Surrogate-model predictions

With ML-estimated r²SCAN+rVV10, we obtain for hexagonal vanadium phosphide (10-10)/rhombohedral RbSmO<sub>2</sub>(0001) (remark: this method failed a lab check: work of separation) a work of separation per unit area of 0.4 J/m2.
Calculations on hexagonal titanium(10-11)/orthorhombic dimolybdenum carbide (101) with ML-estimated r²SCAN+rVV10 yield a work of separation per unit area of 5.3 J/m2.
Calculations on Fd-3m LaPt2(100) on P4/mmm FePt(001) with ML-estimated r²SCAN+rVV10 yield a work of separation per unit area of 3.8 J/m2.
Calculations on cubic scandium monosulfide (100)/NaTl-type LiGa(110) with ML-estimated r²SCAN+rVV10 yield a work of separation per unit area of 1 J/m2.
With ML-estimated r²SCAN+rVV10, we obtain for orthorhombic Cu<sub>2</sub>SnTe<sub>3</sub>(010)/cubic Pd<sub>16</sub>S<sub>7</sub>(110) a work of separation per unit area of 1.6 J/m2.
With ML-estimated r²SCAN+rVV10, we obtain for hexagonal Mo<sub>2</sub>GaC(0001)/tetragonal copper gallium diselenide (110) (remark: this method failed a lab check: work of separation) a work of separation per unit area of 2.7 J/m2.
Calculations on Fm-3m Co(111) on P6/mmm YGa2(10-11) with ML-estimated r²SCAN+rVV10 yield a work of separation per unit area of 3.1 J/m2.
With ML-estimated r²SCAN+rVV10, we obtain for cerium(001) in contact with gallium phosphate (01−12) (remark: this method failed a lab check: a work of adhesion's change between two substrates) an interface separation energy of 2.3 J/m2.
Calculations on aluminum(111) in contact with ditungsten carbide (111) with ML-estimated r²SCAN+rVV10 (remark: this method has passed no lab check, and failed one on pairs that react) yield an interface separation energy of 3.2 J/m2.
Calculations on trigonal BaMg<sub>2</sub>P<sub>2</sub>(0001)/β-Zr<sub>2</sub>N<sub>2</sub>S(0001) with ML-estimated r²SCAN+rVV10 yield a work of separation per unit area of 0.9 J/m2.
Calculations on trigonal silica(01-11)/monoclinic lead sesquioxide (100) with ML-estimated r²SCAN+rVV10 yield a work of separation per unit area of 0.8 J/m2.
Calculations on cubic scandium monosulfide (100)/pyrite-type copper disulfide (100) with ML-estimated r²SCAN+rVV10 yield a work of separation per unit area of 2 J/m2.